1L PdSe2 in contact with Cu(111) | ML-r2SCAN+rVV10 | work of separation without relaxation: 1.9 J/m^2
1L PtS2 in contact with AuIn2(111) | ML-r2SCAN+rVV10 | work of separation without relaxation: 0.6 J/m^2
1L HfS2 in contact with NiTe2 | ML-r2SCAN+rVV10 | work of separation without relaxation: 0.3 J/m^2
1L SnSe2 in contact with Sn(100) | ML-r2SCAN+rVV10 | work of separation without relaxation: 0.7 J/m^2